Estimated by a model fitted to DFT

* rock-salt MgO, Co interstitial beside C at an O site: ML-HSE06 binding energy at E_F = mid-gap 2.12 eV
* 3C-SiC, Be on the Si sublattice paired with one Ge atom in place of a host Si atom at nearest-neighbour distance: ML-predicted HSE06 binding energy in the neutral charge state -0.04 eV
* wurtzite ZnO (P63mc), substitutional C on the O sublattice paired with an Y_Zn substitution: estimated HSE06 binding energy of the 0 complex 0.69 eV
* monoclinic HfO2, Cr_i interstitial beside Na on the Hf site: surrogate HSE06 binding energy (positive if they attract) (between neutral defects) 7.84 eV
* diamond (C), nearest-neighbor pair of Si replacing a C atom and In at a C site: ML-HSE06 charge-neutral pair binding energy -1.01 eV
* zinc-blende SiGe, first-neighbour pair formed by one As atom in place of a host Ge atom and a vacancy on the Si sublattice, an ordered alloy: ML-estimated HSE06 binding energy of the complex formed via As_Ge(+1) + v_Si(-1) → As_Ge–v_Si(0) 1.06 eV
* rutile SnO2 (P42/mnm), empty O lattice site directly beside substitutional Ge on the Sn site: estimated HSE06 binding energy (positive if they attract) (Ge_Sn(0) + v_O(+2) → Ge_Sn–v_O(+2)) 0.45 eV
* tetragonal SrTiO3 (I4/mcm), complex of F in place of one O atom and In replacing a Sr atom: surrogate HSE06 binding energy at E_F = the conduction band's bottom -0.06 eV